Machine-learning estimates

At the ML-r2SCAN+rVV10 level, ML WSSe (S side down) contacted by Ti2CCl2 shows a rigid work of separation of 0.29 J m⁻². At the ML-r2SCAN+rVV10 level, ML PdSe2 contacted by Ca2N shows a rigid work of separation of 2.68 J m⁻². At the ML-r2SCAN+rVV10 level, monolayer WSe2 on TiC(100) shows a rigid work of separation of 0.43 J m⁻². At the ML-r2SCAN+rVV10 level, ML ZrNCl contacted by Ru(10-10) shows a rigid work of separation of 0.59 J m⁻². According to ML-r2SCAN+rVV10, ML MoS2 contacted by VN(100) has a rigid work of separation of 0.68 J m⁻². According to ML-r2SCAN+rVV10, monolayer WSe2 on RuO2(110) has a rigid work of separation of 0.42 J m⁻². According to ML-r2SCAN+rVV10, ML ZrNCl contacted by Zn(0001) has a rigid work of separation of 0.31 J m⁻². According to ML-r2SCAN+rVV10, ML α-In2Se3 (tetrahedral In down) contacted by RuO2(110) has a rigid work of separation of 0.40 J m⁻². According to ML-r2SCAN+rVV10, ML PtSe2 contacted by Cd(10-10) has a rigid work of separation of 0.50 J m⁻². According to ML-r2SCAN+rVV10, monolayer SnSe2 on HfTe2 has a rigid work of separation of 0.22 J m⁻². At the ML-r2SCAN+rVV10 level, monolayer HfSe2 on Mg(10-10) shows a rigid work of separation of 0.64 J m⁻². According to ML-r2SCAN+rVV10, monolayer SnS on In(001) has a rigid work of separation of 0.47 J m⁻². According to ML-r2SCAN+rVV10, monolayer PdSe2 on Cd(10-10) has a rigid work of separation of 0.51 J m⁻². According to ML-r2SCAN+rVV10, monolayer arsenene on NbN(100) has a rigid work of separation of 1.36 J m⁻². According to ML-r2SCAN+rVV10, ML SnSe contacted by Pd(110) has a rigid work of separation of 3.11 J m⁻². At the ML-r2SCAN+rVV10 level, ML PbI2 contacted by Cu(111) shows a rigid work of separation of 0.42 J m⁻². At the ML-r2SCAN+rVV10 level, ML PtTe2 contacted by NbN(100) shows a rigid work of separation of 1.33 J m⁻². At the ML-r2SCAN+rVV10 level, ML BiOBr contacted by 1T-TaSe2 shows a rigid work of separation of 0.23 J m⁻². According to ML-r2SCAN+rVV10, ML WSe2 contacted by Au(100) has a rigid work of separation of 0.70 J m⁻². At the ML-r2SCAN+rVV10 level, ML Sb2Te3 contacted by Ru(10-11) shows a rigid work of separation of 3.01 J m⁻². At the ML-r2SCAN+rVV10 level, ML ZrSe2 contacted by Os(0001) shows a rigid work of separation of 1.47 J m⁻². According to ML-r2SCAN+rVV10, ML WSi2N4 contacted by 1T-TaSe2 has a rigid work of separation of 0.31 J m⁻². According to ML-r2SCAN+rVV10, ML PdS2 contacted by Nb(110) has a rigid work of separation of 6.21 J m⁻². According to ML-r2SCAN+rVV10, monolayer GaS on Os(0001) has a rigid work of separation of 1.03 J m⁻². According to ML-r2SCAN+rVV10, monolayer PtSe2 on MoSi2(110) has a rigid work of separation of 1.13 J m⁻². According to ML-r2SCAN+rVV10, ML α-In2Se3 (tetrahedral In down) contacted by Cu(100) has a rigid work of separation of 0.85 J m⁻². According to ML-r2SCAN+rVV10, ML GaTe contacted by Re(0001) has a rigid work of separation of 1.16 J m⁻². According to ML-r2SCAN+rVV10, ML ZrNCl contacted by Ir(110) has a rigid work of separation of 0.64 J m⁻². At the ML-r2SCAN+rVV10 level, monolayer HfSe2 on Cu(110) shows a rigid work of separation of 1.00 J m⁻². At the ML-r2SCAN+rVV10 level, monolayer ZrSe3 on Pd(111) shows a rigid work of separation of 1.84 J m⁻². At the ML-r2SCAN+rVV10 level, ML TiS3 contacted by IrTe2 shows a rigid work of separation of 0.33 J m⁻². According to ML-r2SCAN+rVV10, monolayer WSe2 on Zn(0001) has a rigid work of separation of 0.43 J m⁻².